crystal & space group & method & result \\
\hline
BaV & C2/m & ML-r2SCAN+rVV10 & plasma frequency 1.97 eV \\
BaLaZn4 & P6/mmm & ML-DFT-r2SCAN & plasma frequency 3.36 eV \\
Pt2TiCu & Pmmn & ML-DFT-r2SCAN & plasma frequency 4.62 eV \\
Zr5Ti6GaIrRh & I4/mmm & ML-DFT-r2SCAN & plasma frequency 2.58 eV \\
NdPt4 & Cmmm & ML-DFT-r2SCAN & r2SCAN plasma frequency 4.31 eV \\
Li3Rh3Se8 & R-3m & ML-DFT-r2SCAN & plasma frequency 1.90 eV \\
CdFeCu6Se8 & Pmn21 & ML-DFT-r2SCAN & plasma frequency 2.26 eV \\
La2MgPt4Ga3 & P-4m2 & ML-DFT-r2SCAN & plasma frequency 4.07 eV \\
Zr3Ir2Ni3 & C2 & ML-DFT-r2SCAN & plasma frequency 2.88 eV \\
NbCrCo2 & Cmcm & ML-DFT-r2SCAN & plasma frequency 2.47 eV \\
Sr2Cu2In3 & C2/m & ML-DFT-r2SCAN & plasma frequency 4.33 eV \\
La2NiRu3 & R-3m & ML-DFT-r2SCAN & plasma frequency 3.67 eV \\
Mo2Sb3P2 & P4/mmm & ML-r2SCAN+rVV10 & plasma frequency 3.03 eV \\
Mg15Sc4Ni14As3Rh18 & Immm & ML-r2SCAN, from the Fermi surface & average plasma frequency 2.93 eV \\
Ba3Pd7Ga4 & P2/m & ML-DFT-r2SCAN & plasma frequency 2.97 eV \\
Sc2VSi2SbPt16 & Cmmm & ML-DFT-r2SCAN & plasma frequency 2.55 eV \\